Machine-learning estimates for known or invented materials

With ML-r2SCAN with HSE06's shift, we obtain for Se-Ge-Te-W glass (11 at.% Ge, 10 at.% Te and 9 at.% W, balance Se) (remark: a learned potential made the glass; this method failed a lab check) a predicted Tauc-plot optical bandgap of 1.38 eV. Calculations on zirconium hafnium phosphorus oxide glass (Hf/(Zr+Hf+P) = 0.31, P/(Zr+Hf+P) = 0.24) with ML-r2SCAN with HSE06's shift (remark: a learned potential made the glass; this method failed a lab check) yield a predicted Tauc-plot optical bandgap of 5.40 eV. Calculations on IWO glass (In:W = 77:23) with ML-r2SCAN with HSE06's shift (remark: a learned potential made the glass; this method failed a lab check) yield a predicted Tauc-plot optical bandgap of 3.31 eV. Calculations on lanthanum hafnium gallium germanium oxide glass (Hf/(La+Hf+Ga+Ge) = 0.23, Ga/(La+Hf+Ga+Ge) = 0.17, Ge/(La+Hf+Ga+Ge) = 0.05) with ML-r2SCAN with HSE06's shift (remark: a learned potential made the glass; this method failed a lab check) yield a predicted Tauc-plot optical bandgap of 5.19 eV. Calculations on SiAlZrBON glass (15.7 at.% Si, 14.1 at.% Al, 6.7 at.% Zr, 2.7 at.% B, 42.6 at.% O and 18.2 at.% N) with ML-r2SCAN with HSE06's shift (remark: a learned potential made the glass; this method failed a lab check) yield a predicted Tauc-plot optical bandgap of 4.15 eV. Calculations on hafnium silicon niobium lanthanum oxide glass (Si/(Hf+Si+Nb+La) = 0.23, Nb/(Hf+Si+Nb+La) = 0.15, La/(Hf+Si+Nb+La) = 0.08) with ML-r2SCAN with HSE06's shift (remark: a learned potential made the glass; this method failed a lab check) yield a predicted Tauc-plot optical bandgap of 4.59 eV. Calculations on Te-Ge-As-S glass (28 at.% Ge, 19 at.% As and 16 at.% S, balance Te) with ML-r2SCAN with HSE06's shift (remark: a learned potential made the glass; this method failed a lab check) yield a predicted Tauc-plot optical bandgap of 0.72 eV. Calculations on hafnium yttrium silicon oxide glass (Y/(Hf+Y+Si) = 0.19, Si/(Hf+Y+Si) = 0.07) with ML-r2SCAN with HSE06's shift (remark: a learned potential made the glass; this method failed a lab check) yield a predicted Tauc-plot optical bandgap of 5.57 eV. With ML-r2SCAN with HSE06's shift, we obtain for Se-Si-Ge glass (27 at.% Si and 7 at.% Ge, balance Se) (remark: a learned potential made the glass; this method failed a lab check) a predicted Tauc-plot optical bandgap of 2.16 eV. Calculations on amorphous As31Ge20Bi17Se32 with ML-r2SCAN with HSE06's shift (remark: a learned potential made the glass; this method failed a lab check) yield a predicted Tauc-plot optical bandgap of 0.87 eV. Calculations on amorphous Si55Zr38B7 oxide with ML-r2SCAN with HSE06's shift (remark: a learned potential made the glass; this method failed a lab check) yield a predicted Tauc-plot optical bandgap of 5.73 eV. Calculations on tantalum titanium hafnium oxide glass (Ti/(Ta+Ti+Hf) = 0.44, Hf/(Ta+Ti+Hf) = 0.05) with ML-r2SCAN with HSE06's shift (remark: a learned potential made the glass; this method failed a lab check) yield a predicted Tauc-plot optical bandgap of 4.26 eV. Calculations on amorphous Ge11Te68Se21 with ML-r2SCAN with HSE06's shift (remark: a learned potential made the glass; this method failed a lab check) yield a predicted Tauc-plot optical bandgap of 0.68 eV. With ML-r2SCAN with HSE06's shift, we obtain for amorphous Ge62Hf38 oxynitride with 27% N (remark: a learned potential made the glass; this method failed a lab check) a predicted Tauc-plot optical bandgap of 3.79 eV. With ML-r2SCAN with HSE06's shift, we obtain for indium germanium oxide glass (In₀.₈Ge₀.₂O₁.₆) (remark: a learned potential made the glass; this method failed a lab check) a predicted Tauc-plot optical bandgap of 2.26 eV. With ML-r2SCAN with HSE06's shift, we obtain for aluminum titanium zirconium oxide glass (Ti/(Al+Ti+Zr) = 0.27, Zr/(Al+Ti+Zr) = 0.1) (remark: a learned potential made the glass; this method failed a lab check) a predicted Tauc-plot optical bandgap of 4.36 eV. Calculations on amorphous 73.9Ta₂O₅–26.1ZnO (mol%) with ML-r2SCAN with HSE06's shift (remark: a learned potential made the glass; this method failed a lab check) yield a predicted Tauc-plot optical bandgap of 4.68 eV. Calculations on Sn-Hf-O glass (cation ratio Sn:Hf = 67:33) with ML-r2SCAN with HSE06's shift (remark: a learned potential made the glass; this method failed a lab check) yield a predicted Tauc-plot optical bandgap of 3.11 eV. With ML-r2SCAN with HSE06's shift, we obtain for AlMgON glass (28.4 at.% Al, 15.9 at.% Mg, 50.1 at.% O and 5.6 at.% N) (remark: a learned potential made the glass; this method failed a lab check) a predicted Tauc-plot optical bandgap of 4.54 eV. Calculations on amorphous Nb55Si24Ga21 oxide with ML-r2SCAN with HSE06's shift (remark: a learned potential made the glass; this method failed a lab check) yield a predicted Tauc-plot optical bandgap of 4.41 eV. With ML-r2SCAN with HSE06's shift, we obtain for aluminum tungsten tantalum oxide glass (W/(Al+W+Ta) = 0.21, Ta/(Al+W+Ta) = 0.15) (remark: a learned potential made the glass; this method failed a lab check) a predicted Tauc-plot optical bandgap of 4.35 eV. Calculations on Te-Bi-Se glass (24 at.% Bi and 15 at.% Se, balance Te) with ML-r2SCAN with HSE06's shift (remark: a learned potential made the glass; this method failed a lab check) yield a predicted Tauc-plot optical bandgap of 0.77 eV. With ML-r2SCAN with HSE06's shift, we obtain for aluminum silicon barium oxide glass (Si/(Al+Si+Ba) = 0.42, Ba/(Al+Si+Ba) = 0.07) (remark: a learned potential made the glass; this method failed a lab check) a predicted Tauc-plot optical bandgap of 6.29 eV. Calculations on hafnium strontium oxide glass (Hf₀.₈₁Sr₀.₁₉O₁.₈₁) with ML-r2SCAN with HSE06's shift (remark: a learned potential made the glass; this method failed a lab check) yield a predicted Tauc-plot optical bandgap of 5.54 eV. With ML-r2SCAN with HSE06's shift, we obtain for Se-Ge-Sb-Te glass (31 at.% Ge, 14 at.% Sb and 10 at.% Te, balance Se) (remark: a learned potential made the glass; this method failed a lab check) a predicted Tauc-plot optical bandgap of 0.95 eV. With ML-r2SCAN with HSE06's shift, we obtain for zirconium magnesium hafnium oxide glass (Mg/(Zr+Mg+Hf) = 0.37, Hf/(Zr+Mg+Hf) = 0.26) (remark: a learned potential made the glass; this method failed a lab check) a predicted Tauc-plot optical bandgap of 5.39 eV. Calculations on amorphous Si57Mg43 oxynitride with 65% N with ML-r2SCAN with HSE06's shift (remark: a learned potential made the glass; this method failed a lab check) yield a predicted Tauc-plot optical bandgap of 4.57 eV. Calculations on silicon lanthanum aluminum oxide glass (La/(Si+La+Al) = 0.4, Al/(Si+La+Al) = 0.07) with ML-r2SCAN with HSE06's shift (remark: a learned potential made the glass; this method failed a lab check) yield a predicted Tauc-plot optical bandgap of 6.41 eV. With ML-r2SCAN with HSE06's shift, we obtain for amorphous Si56Al31Y13 oxynitride with 10% N (remark: a learned potential made the glass; this method failed a lab check) a predicted Tauc-plot optical bandgap of 5.83 eV. With ML-r2SCAN with HSE06's shift, we obtain for tantalum aluminum oxide glass (Ta₀.₇₉Al₀.₂₁O₂.₂₉) (remark: a learned potential made the glass; this method failed a lab check) a predicted Tauc-plot optical bandgap of 4.75 eV. Calculations on amorphous Ge19Sb13Ga2Te66 with ML-r2SCAN with HSE06's shift (remark: a learned potential made the glass; this method failed a lab check) yield a predicted Tauc-plot optical bandgap of 0.56 eV. Calculations on titanium phosphorus oxide glass (Ti₀.₇₉P₀.₂₁O₂.₁₀₅) with ML-r2SCAN with HSE06's shift (remark: a learned potential made the glass; this method failed a lab check) yield a predicted Tauc-plot optical bandgap of 4.10 eV.